Values estimated by a neural network for materials that may not exist:

Crystal; Theory; Remark; Work of separation [J/m²]
I4/mmm TiGa3(112) on Fm-3m Cu(111), fit 2; ML-r2SCAN+rVV10; this method failed a lab check; 3.02
Cmcm NbB(001)/I41/amd GdVO4(110) stack; ML-r2SCAN+rVV10; this method failed a lab check; 1.80
R-3m PdCoO2(01-12)/Pnma SrIn2O4(001) stack; ML-r2SCAN+rVV10; this method failed a lab check; 1.50
R-3m PdCoO2(01-12)/Pm-3m KHgF3(110) stack; ML-r2SCAN+rVV10; this method failed a lab check; 1.20
Fm-3m BaF2(110) on Pnma NiSi(001); ML-r2SCAN+rVV10; this method failed a lab check; 0.93
Pca21 ZrO2(110)/P21/m ZrSe3(001) stack; ML-r2SCAN+rVV10; this method failed a lab check; 0.48
R-3m Sr3P2O8(0001)/I-42d SiO2(101) stack; ML-r2SCAN+rVV10; this method failed a lab check; 0.81
Fm-3m PbSe(111)/I-42m Cu2HgGeS4(110) stack; ML-r2SCAN+rVV10; this method failed a lab check; 0.47
Pbam Ru5Si3(110) on P-3m1 SnS2(0001); ML-r2SCAN+rVV10; this method failed a lab check; 2.20
Im-3m Mo(110)/P42/nmc ZrO2(101) stack; ML-r2SCAN+rVV10; this method failed a lab check; 1.95
Pm-3m Cu3Au(110)/Fm-3m Rb2O(111) stack; ML-r2SCAN+rVV10; this method failed a lab check; 0.73
F-43m AlAs(110)/Pm-3m LaCd(100) stack; ML-r2SCAN+rVV10; this method failed a lab check; 1.92
I-42d CuAlS2(110) on I-42d CuInSe2(103); ML-r2SCAN+rVV10; this method failed a lab check; 0.79
R-3m RbLuO2(0001)/R-3m PdCoO2(01-12) stack; ML-r2SCAN+rVV10; this method failed a lab check; 0.57
Pnnm PtO2(010) on R-3c CaCO3(10-14); ML-r2SCAN+rVV10; this method failed a lab check; 1.28
Immm Ti3B4(001) on Pm-3m SmRh(111); ML-r2SCAN+rVV10; this method failed a lab check; 3.25